compound & space group & case & theory & remark & result \\
\hline
Ag$_2$GeTeS$_2$ & Imm2, No. 44 & - & ML-r2SCAN+rVV10 & - & bulk elastic modulus 55 GPa \\
LiBaAlF6 & P21/c & Al vacancy & ML-DD-RSH-CAM & further charges may be stable & (1+/0) level relative to the valence band maximum 3.35 eV \\
Cu$_2$AuAlSe$_4$ & I-42m, No. 121 & neutral missing Au atom, Au-rich limit & ML-r2SCAN+rVV10 & - & defect formation energy 0.78 eV \\
Na26ScNb7O32 & P1 & - & ML-r2SCAN meta-GGA & - & static ε$_r$ 11.9 \\
Cd(0001) on LaOBr(001) (matlockite structure) & - & - & ML-r2SCAN+rVV10 with HSE06 band edges & - & Schottky barrier to the conduction band 1.22 eV \\
Hf$_{0.5}$Si$_{0.32}$Ba$_{0.18}$O$_{1.82}$ glass & - & - & ML-r2SCAN+rVV10 & a learned potential made the glass & Young's modulus E 86 GPa \\
Ac$_6$Sn$_5$Se & C2/m, No. 12 & - & ML-r2SCAN meta-GGA & - & shear modulus of elasticity 25.0 GPa \\
Li$_3$P(0001) [P6$_3$/mmc]/Ti$_2$GaN(0001) [P6$_3$/mmc] & - & - & ML-r2SCAN+rVV10 & this method failed a lab check & separation work 1.87 J m-2 \\
Sr$_3$ZrO$_5$ & P2$_1$, No. 4 & (001) surface plane & ML-r2SCAN+rVV10 & - & VBM depth below vacuum 3.81 eV \\
Cu$_8$CaRuTa$_6$O$_{24}$ & R-3, No. 148 & - & ML-r2SCAN+U & - & bulk elastic modulus 216 GPa \\
Mg$_3$Pd$_{13}$In$_{16}$ & P-3m1, No. 164 & (10-10) surface plane & ML-RPBE & - & E$_{ads}$(H) from RPBE -0.04 eV \\
Co(0001) on a Bi$_2$O$_3$(−101) (bismite type) substrate & - & - & ML-r2SCAN+rVV10 with HSE06 band edges & - & Schottky barrier to the conduction band 1.40 eV \\
SiGe$_3$–Ta$_{0.6}$Al$_{0.4}$O$_{2.1}$ interface & - & - & ML-r2SCAN with hybrid band edges & a learned potential made the glass; this method failed a lab check & conduction band offset (Ta$_{0.6}$Al$_{0.4}$O$_{2.1}$ relative to SiGe$_3$) 1.63 eV \\
LiYS$_2$ & R-3m, No. 166 & - & ML-HSE06 hybrid DFT & - & static ε$_r$ 18.6 \\
InP(001)–CoSn$_2$ interface & - & - & ML-r2SCAN meta-GGA & - & γ$_{int}$ 0.64 J m-2 \\
Al0.3125Ga0.6875As/AlP0.5625Sb0.4375 on InP(001) & - & - & ML-HSE06+SOC & this method failed a lab check & ΔE$_c$ (AlP$_{0.5625}$Sb$_{0.4375}$ relative to Al$_{0.3125}$Ga$_{0.6875}$As) 0.06 eV \\
Ga$_{0.9375}$In$_{0.0625}$P/Ge$_{0.21875}$Si$_{0.78125}$ heterojunction, (001) orientation, at the in-plane lattice constant of GaAs & - & - & ML-HSE06+SOC & this method failed a lab check & ΔE$_c$ (Si$_{0.78125}$Ge$_{0.21875}$ relative to In$_{0.0625}$Ga$_{0.9375}$P) -0.50 eV \\
S$_{0.84}$Si$_{0.16}$ glass & - & - & an ML model of a learned potential & - & ρ$_{mass}$ 1.82 g/cm³ \\
Hf2SnRuO8 & I41/a & - & ML-r2SCAN meta-GGA & without LO-TO splitting & highest optical phonon frequency at Γ 760 cm^-1 \\
Cs$_2$TlPuO$_6$ & Fm-3m, No. 225 & - & ML-r2SCAN meta-GGA & - & m$_e$* 5.1 mₑ \\
Li2CdSiSe4 & P21 & - & ML-r2SCAN+rVV10 & - & bulk elastic modulus 35.4 GPa \\
CuS(0001) [P6$_3$/mmc]/InNbO$_4$(11-1) [P2/c] & - & - & ML-r2SCAN+rVV10 & this method failed a lab check & separation work 0.80 J m-2 \\
magnesium silicon tantalum oxynitride glass (Si/(Mg+Si+Ta) = 0.4, Ta/(Mg+Si+Ta) = 0.04, N/(N+O) = 0.33) & - & - & ML-HSE06 hybrid DFT & a learned potential made the glass & predicted E$_g$ including tail states 4.03 eV \\
CaHgTi2O6 & Cmcm & (131) surface, from the bulk band edges & ML-HSE06 hybrid DFT & - & VBM depth below vacuum 7.16 eV \\